Within ML-DFT-r2SCAN, Zn<sub>4</sub>AuCu (C2/m) is found to have a bandwidth of hyperbolic dispersion of 0.000 eV. Co<sub>3</sub>Zr<sub>2</sub>Mg (P4/mmm) was studied in ML-DFT-r2SCAN, where its S-wave velocity V<sub>S</sub> equals 3.13 km s⁻¹. CaAg<sub>2</sub>GeO<sub>4</sub> (I-4) was studied in ML-DFT-r2SCAN, where its Fröhlich α (electrons) equals 1.88. Co7CaMn3Ti5O24 (Cm) was studied in ML-r²SCAN+U shifted to the HSE06 gap, where its index of refraction along c at a wavelength of 589 nm equals 2.34.